Note: every value here is a machine-learned estimate of the named method's result; none was calculated or measured. Some random noise has been added.

For Cd on Ga's site next to vanadium on Ga's site in wurtzite GaN (P63mc), the pairing energy (neutral defects, positive = bound) expected from ML-predicted HSE06 hybrid DFT is about 3.5 eV.
With the ML-predicted r2SCAN meta-GGA functional, the best-site segregation energy (interface minus semiconductor interior) for Mg at a site normally held by Si at the boundary between Si(110) and a film of V3Ge (relaxed from COD 1538974) (remark: an idealized interface) works out to -2.87 eV.
Result for the Ag-Cl pair (Ag(i)–Cl(i)) in diamond-cubic germanium (Fd-3m), ML-predicted HSE06 hybrid DFT level, binding energy (positive if they attract) (between neutral defects): about 1.2 eV.
For the interface segregation energy (lowest-energy interface site minus semiconductor bulk site) for one F atom in an interstitial position at the interface of ScPt3 on Ge(100) (remark: an idealized interface), the ML-predicted r2SCAN meta-GGA value is about -0.3 eV.
For the CuAl (relaxed from COD 9017528)/Si(111) interface with a single Be atom replacing Si (remark: an idealized interface), we find the ML-predicted r2SCAN meta-GGA interfacial dopant segregation energy to be -1.7 eV.
ML-predicted r2SCAN meta-GGA segregation energy for P substituting for Si at the interface between Pt2Sn3 and Si(110) (remark: an idealized interface): about -1.09 eV.
Result for Sn on Si's site next to interstitial W in diamond cubic Si (Fd-3m), ML-predicted HSE06 hybrid DFT level, binding energy (positive if they attract) (between neutral defects): 0.2 eV.
For a system consisting of N at a substitutional site complexed with vanadium at a substitutional site in diamond cubic silicon (Fd-3m, cubic), the ML-predicted HSE06 hybrid DFT E_bind (isolated defects minus complex) for neutral defects is about 2.5 eV.
